# Surrogate-model predictions (not simulated directly)

When tetragonal CsNa2AlB2S6O24 (space group P4/ncc) is calculated with ML-DFT (r2SCAN), the e⁻ polaron eff. mass is 1.19 m_0.
When orthorhombic RbWSbO6 (space group Ima2) is calculated with ML-DFT (r2SCAN), the e⁻ polaron eff. mass is 4.7 m_0.
When monoclinic MgTa2N4 (space group P2/c) is calculated with ML-DFT (r2SCAN), the e⁻ polaron eff. mass is 0.61 m_0.
We ran ML-r2SCAN+rVV10 and r2SCAN on monoclinic NaGa5Pb3Se2S9 (space group Cc) and found that its e⁻ polaron eff. mass is 1.45 m_0.
When monoclinic ordered BiSeI0.4Br0.6 (space group Cc) is calculated with ML-r2SCAN+rVV10 and r2SCAN, the e⁻ polaron eff. mass is 0.45 m_0.
We ran ML-r2SCAN+rVV10 and r2SCAN on rhombohedral Na4MgCl6 (space group R-3c) and found that its e⁻ polaron eff. mass is 0.84 m_0.
We ran ML-DFT (r2SCAN) on orthorhombic Ba3Na2BCNCl4 (space group Pnma) and found that its e⁻ polaron eff. mass is 1.95 m_0.
We ran ML-DFT (r2SCAN) on Na2LiAl3H12 (space group R3m) and found that its e⁻ polaron eff. mass is 1.10 m_0.
When rhombohedral GaSc3O6 (space group R-3) is calculated with ML-DFT (r2SCAN), the e⁻ polaron eff. mass is 7.7 m_0.
We ran ML-DFT (r2SCAN) on rhombohedral HScO2 (space group R-3m) and found that its e⁻ polaron eff. mass is 4.2 m_0.
When monoclinic Zr2O(VO4)2 (space group C2/m) is calculated with ML-DFT (r2SCAN), the e⁻ polaron eff. mass is 7.0 m_0.
We ran ML-DFT (r2SCAN) on GaPO3 (space group P-1) and found that its e⁻ polaron eff. mass is 2.07 m_0.